P-421c Pd4Se(001) on P-3m1 CaI2(0001) was studied in ML-r²SCAN+rVV10 (remark: this method failed a lab check), where its interfacial work of separation equals 0.67 J/m^2.